Approximate values: calculated results with some random noise added.

The approximate r2SCAN+rVV10 with HSE06 band edges number for the CBM of the film relative to the substrate of a Pd3P2S8 (0001)/Bi2Se3 (0001) stack is about 1.08 eV.
Estimated CBM of the film relative to the substrate for a CuAlS2 (110)/InGaAs2 (100) [zincblende (110)] stack (approximate r2SCAN+rVV10 with HSE06 band edges): 1.9 eV.
The approximate r2SCAN+rVV10 with HSE06 band edges result for the CBM of the film relative to the substrate of an Al2TiO5 (010)/Sr2Ta2O7 (010) stack is -2.38 eV.
For a SiO2 (100) [I-42d]/KBiS2 (10-14) stack, the approximate r2SCAN+rVV10 with HSE06 band edges CBM of the film relative to the substrate is about 2.9 eV.
[approximate r2SCAN+rVV10 with HSE06 band edges] The CBM of the film relative to the substrate for C2/c Ta2O5(100) on Cm ScAl3N4(010) [wurtzite (11-20)] is -1.0 eV.
The CBM of the film relative to the substrate obtained with approximate r2SCAN+rVV10 with HSE06 band edges for I4/mmm SrO2(001) on Fd-3m Si(100) is about 2.09 eV.
Within approximate r2SCAN+rVV10 with HSE06 band edges, the CBM of the film relative to the substrate for a HfGeTe4 (010)/IrP3 (110) stack comes to -0.4 eV.
Evaluating the CBM of the film relative to the substrate for a CrN (100)/monoclinic Ga2O3 (100) stack with approximate r2SCAN+rVV10 with HSE06 band edges gives about 0.88 eV.
Modelling a SrCaSi (001)/Nb2O5 (100) stack with approximate r2SCAN+rVV10 with HSE06 band edges, one finds that the CBM of the film relative to the substrate is 0.72 eV.
Entry for a Gd2O3 (110)/AlSb (110) stack (remark: 4f levels left out): approximate r2SCAN+rVV10 with HSE06 band edges CBM of the film relative to the substrate = about 0.97 eV.
The table lists the approximate r2SCAN+rVV10 with HSE06 band edges CBM of the film relative to the substrate for I4/mmm Cs2HgO2(001) on R3m RbIO3(11-20) as 2.6 eV.
If you need the CBM of the film relative to the substrate for a Cu3VSe4 (110)/KNbO3 (010) stack, approximate r2SCAN+rVV10 with HSE06 band edges gives about 0.9 eV.
